ML-r2SCAN+rVV10 with HSE06 band edges predicts that Pbcn CaNb2O6(100) on I-4 Cu2ZnSnS4(001), fit 2 has a valence offset (film less substrate) of -2.8 eV.

ML-hybrid DFT (HSE06) predicts that Al₂GaCu₃Ge₃Te₁₂ (space group #82) has a predicted band gap of 0.7 eV.

ML-r2SCAN+rVV10 predicts that amorphous Al65Hf22P13 oxide (remark: a learned potential made the glass) has a formation energy of -3.2 eV/atom.

ML-r2SCANh gives Cu₂OsTaO₆ (space group #148) a predicted band gap of 0.7 eV.

ML-r2SCAN+rVV10 gives a Ru(0001) contact to 1L WSi₂N₄ a unrelaxed work of separation of 0.5 J/m².

ML-DFT (r2SCAN) gives Gd₃YTi₄S₁₄ (space group #11) an energy of formation of -1.9 eV per atom.

ML-DFT (r2SCAN) predicts that the Al host with Pt solute at T = 700 K has a free energy of segregation to grain boundaries of -0.6 eV.

ML-DFT (r2SCAN) predicts that Sr₃Al₂Au₂Ge₄ (space group #71) has an energy of formation of -0.7 eV per atom.

ML-r2SCAN+rVV10 predicts that Pb₅Sb₄ (221̄) (space group #12) has a surface energy of 0.4 J/m².

ML-DFT (r2SCAN) predicts that Y₂Pd₃PtAl₂ (112̄0) (space group #156) has a work function of 3.9 eV.

ML-HSEsol predicts that Cd₄Si₂Se₄O₃ (space group #31) has a static permittivity of 10.

ML-r2SCAN with HSE06 band edges gives interstitial H (Hᵢ) in YAl₃(BO₃)₄ (space group #155) (under the most favorable growth conditions for the defect) (remark: further charges may be stable) a formation energy with Fermi level in mid gap of 1.9 eV.

ML-DFT (r2SCAN) predicts that a-Se₀.₄₃S₀.₃₁As₀.₂₂Sb₀.₀₄ (remark: a learned potential made the glass) has a static dielectric constant of 10.

ML-DFT (r2SCAN) gives VNi₆Ga (space group #123) a bulk modulus of 222 GPa.

ML-DFT (r2SCAN) gives MgZnGe₂P₄ (space group #82) a mean lattice thermal conductivity with one isotope of each element at 300 K by the Boltzmann equation in r2SCAN of 24 W/(m K).

ML-DFT (r2SCAN) predicts that NiSe (121) (space group #84) has an ionization potential of 5.4 eV.

ML-r2SCAN+rVV10 predicts that LaScO₃ (302̄) (space group #14) has an ionization potential of 5.8 eV.

ML-r2SCAN+rVV10 with HSE06 band edges gives monolayer α-In2Se3 (octahedral In down) on Al(111) (remark: this method failed a lab check) an electron barrier of -0.4 eV.

ML-r2SCAN+rVV10 gives Dy₂Ag₄Ge₂Se₂S₇ (space group #15) a shear modulus of 19 GPa.

ML-r2SCAN with hybrid band edges predicts that InP covered by a-P₀.₈La₀.₂Se₂.₃ (remark: a learned potential made the glass; this method failed a lab check) has an electron barrier of 1.8 eV.

ML-DFT (r2SCAN) gives YSi₉O₂ (space group #164) a mean electron mass of 0.4 electron masses.

ML-DFT (r2SCAN) gives Rb₂LuScS₄ (space group #164) a mean electron mass of 0.7 electron masses.

ML-r2SCAN+rVV10 with HSE06 band edges gives a ZrN(100) contact to 1L α-In₂Se₃ (tetrahedral In down) (remark: this method failed a lab check) an electron barrier of 0.0 eV.

ML-DFT (r2SCAN) gives amorphous silicon tantalum aluminum oxynitride (Si₀.₆₄Ta₀.₂₈Al₀.₀₈O₁.₅₈N₀.₃₄₇) (remark: a learned potential made the glass) a formation energy of -2.5 eV/atom.